| Crystal | Space group | Case | Method | Ionization potential [eV] |
|---|---|---|---|---|
| (2$\bar{1}$$\bar{1}$2) Na$_{3}$Bi(BO$_{3}$)$_{2}$ surface | P312, trigonal | from the bulk band edges | ML-HSE06 | 5.56 |